Estimates, from a fitted model

compound | ML-estimated volume per atom [Å³]
barium lanthanum bromide (BaLaBr4) 33.2
BaCl2O3TeZn [Pccn] 20.9
Cl14Cs2K3TlZn3 29.5
samarium nickel boride (SmNi3B2) [P6/mmm] 11.70
calcium potassium phosphide (CaKP2) 26.4
LaTb2Mn3WO15 12.92
titanium molybdenum selenide (Ti2MoSe6) 21.2
TmH2FO2 9.43
Zr5Rh4Si9.97Sn0.03 15.49
B5CdS10Tb 18.70
barium potassium chromium bromide (BaK2CrBr3) 35.0
cesium technetium bromide (Cs2TcBr6) 34.1
cesium beryllium chloride (Cs2BeCl4) 31.5
Ag3SeI0.7Br0.3 24.1
intermetallic ScInNi2 15.14
PrO5 14.45